Machine-learning estimates, not calculations

| formula | theory | remark | work of separation W_sep [J/m2] |
|---|---|---|---|
| tetragonal ZrSiSe(001) covered by cubic TbMg(110) | estimated r2SCAN+rVV10 | - | 1.63 |
| Im-3m Mo(111) on F-43m ZnTe(111)B | estimated r2SCAN+rVV10 | this method failed a lab check: work of separation | 2.21 |
| hexagonal InGaO3(10-12) covered by tetragonal WSi2(001) | estimated r2SCAN+rVV10 | this method failed a lab check: work of separation | 2.39 |
| tetragonal Hf2Si(101) covered by cubic Co2MnAl(110) | estimated r2SCAN+rVV10 | - | 3.73 |
| F-43m TiCoSb(100) on Cmcm Sr3Sn2O7(100) | estimated r2SCAN+rVV10 | - | 1.4 |
| orthorhombic BaZnOS(001) covered by hexagonal PtSn(10-11) | estimated r2SCAN+rVV10 | this method failed a lab check: work of separation | 1.09 |
| trigonal SnSe2(0001) covered by hexagonal Li3As(0001) | estimated r2SCAN+rVV10 | - | 0.53 |
| Cmcm VB(010) on R-3m Ba2NF(01-12) | estimated r2SCAN+rVV10 | this method failed a lab check: work of separation | 0.55 |